Formula; Method; Interface energy [J/m²]
ZrRuSi on AlGaSb₂(110); ML-r²SCAN; 1.0
V₃Ir on BP(110); ML-r²SCAN; 1.7
V₃Pd on Si(111); ML-r²SCAN; -0.2
MgCu2 on CdSe(0001); ML-r²SCAN; -0.3